Estimated by a model fitted to DFT

surrogate HSE06 predicts that substitutional P on the O sublattice paired with Y on the Ge site in quartz-type GeO2 has a fixed-charge binding energy (q = +4) of 4.45 eV.
ML-HSE06 gives B on the In sublattice and the F-on-O substitution side by side in bixbyite In2O3 a binding energy (positive if they attract) (B_In(0) + F_O(+1) → B_In–F_O(+1)) of 0.62 eV.